Estimated by a model fitted to DFT

Compound, Method, Remark, Result
P41212 Ti5Si4(001) on P63/mmc Nb4AlC3(0001), ML-r2SCAN+rVV10, -, separation work 3.9 J/m^2
P-421m BaTe3(100) on F-43m AgI(111)B, ML-r2SCAN+rVV10, -, separation work 0.4 J/m^2
Ru(0001)/PdHg(110) junction, ML-r2SCAN+rVV10, -, separation work 3 J/m^2
CoSn(20-21)/V3Sn(100) junction, ML-r2SCAN+rVV10, -, separation work 3.2 J/m^2
BeO(10-10)/AlNbO4(20-1) junction, ML-r2SCAN+rVV10, -, separation work 0.6 J/m^2
F-43m CdS(110) on I-42d AgGaSe2(103), ML-r2SCAN+rVV10, -, separation work 0.5 J/m^2
GeSe(001)/UO2F2(0001) junction, ML-r2SCAN+rVV10, -, separation work 0.2 J/m^2
fcc Co(111)/Fe3C(010) junction, ML-r2SCAN+rVV10, -, separation work 5.2 J/m^2
Nb2C(01−12) (anti-CdI2 structure) with an In(101) overlayer, ML-r2SCAN+rVV10, "this method has passed no lab check, and failed one on pairs that react", ideal work of separation (W_sep) 2.6 J/m^2
Im-3m Nb(110) on F-43m BP(100), ML-r2SCAN+rVV10, this method failed a lab check: work of separation, separation work 4.1 J/m^2
Pm-3m VIr3(110) on P-421c Pd4S(110), ML-r2SCAN+rVV10, -, separation work 5.2 J/m^2
Sn(110)/Pa(110) junction, ML-r2SCAN+rVV10, -, separation work 2.3 J/m^2
NbSi2(10-10)/Yb(111) junction, ML-r2SCAN+rVV10, -, separation work 2.6 J/m^2
Fm-3m CaO(100) on Pna21 BeSiN2(010), ML-r2SCAN+rVV10, -, separation work 2.5 J/m^2
cubic TaN(100)/HgPo(100) junction, ML-r2SCAN+rVV10, -, separation work 2 J/m^2
YbIn(100)/TiB2(10-11) junction, ML-r2SCAN+rVV10, -, separation work 2.2 J/m^2